Estimates, from a fitted model

For each compound: ML-estimated resistivity [μΩ cm]; ML-estimated formation enthalpy [eV/atom]; ML-estimated volume per atom [Å³]
DyBe2B2C: 57 -0.48 10.09
ordered In1.5Al4.5Hg: 14 -0.02 19.82
TiAs2: 130 -0.71 16.80
AlGe3: 32 -0.04 19.51
Pd0.92Ir0.08Te: 79 -0.37 21.1
V3AsGe: 150 -0.51 14.40
La0.22Sc0.78As (Fm-3m): 110 -1.50 22.1
LaYbSb3: 100 -1.02 28.8
NdSbPt3: 90 -0.93 19.52
Al3ErZr: 38 -0.57 19.51
RbCr2Se2: 170 -0.80 23.8
CoScAs: 170 -0.97 15.19
ScPd2As: 120 -0.96 16.05
EuFeAsO: 1600 -1.73 17.59
LaBCo3: 58 -0.29 13.33
CePtAl2.01Zn1.99: 52 -0.73 18.30
ZrPdCS: 140 -0.90 14.71
BaFeNiSb2: 80 -0.55 23.6
GdIr9Si4: 140 -0.66 14.68
ScSbPd2: 73 -0.94 17.35
Mg0.75Zr0.25: 17 -0.06 22.1
Co1.25Ge0.2Si0.8: 80 -0.44 11.54
Tb2SbO2: 68 -2.90 19.67
Mo0.44Fe0.56: 110 0.00 12.89